Predictions of a model fitted to DFT for real and hypothetical materials (not first-principles results):

- Ca₂Pt₃O₈ (space group R3̄m), Y substitutional on Ca (Y_Ca): ML-r²SCAN with HSE06 band edges (remark: further charges may be stable) transition level above valence band (+1/0) 1.98 eV
- Ba₃Sc₂Te₆ (space group C2/m), Te vacancy (V_Te): ML-HSE06 (remark: further charges may be stable) transition level above valence band (+1/0) 1.29 eV
- Ag₃PSe₄ (space group Pmn2₁), N substitutional on Se (N_Se): ML-r²SCAN with HSE06 band edges (remark: further charges may be stable) transition level above valence band (+1/0) 0.01 eV
- zirconium diiodide (space group P2₁/m), O substitutional on I (O_I): ML-DD-RSH-CAM (remark: further charges may be stable) transition level above valence band (+1/0) 0.18 eV
- ZnIn2Se2S2 (space group P1), Fe on Zn's site: ML-HSE06 (remark: further charges may be stable) transition level above valence band (+1/0) 0.55 eV
- ZnAuF₃ (space group Pbca), F vacancy (V_F): ML-DD-RSH-CAM (remark: further charges may be stable) transition level above valence band (+1/0) 2.51 eV
- magnesium telluromolybdate (space group P2₁2₁2), Zn in an interstitial position (Znᵢ): ML-r²SCAN+rVV10 with HSE06 band edges (remark: further charges may be stable) transition level above valence band (+1/0) 3.19 eV
- CdZn4Se5 (space group R3m), In on Cd's site: ML-HSE06 (remark: further charges may be stable) transition level above valence band (+1/0) 1.94 eV
- Li₃NbSe₂S₂ (space group Cmm2), S vacancy (V_S): ML-HSE06 (remark: further charges may be stable) transition level above valence band (+1/0) 1.48 eV
- NaErS₂ (space group R3̄m), Pr substitutional on Na (Pr_Na): ML-HSE06 (remark: further charges may be stable; 4f levels left out) transition level above valence band (+1/0) 3.17 eV
- NaInSb4 (space group Fdd2), Sb vacancy: ML-r²SCAN+rVV10 with HSE06 band edges (remark: further charges may be stable) transition level above valence band (+1/0) 0.30 eV
- AgCu₂AsS₄ (space group I4̄2m), N substitutional on As (N_As): ML-r²SCAN with HSE06 band edges (remark: further charges may be stable) transition level above valence band (+1/0) 0.31 eV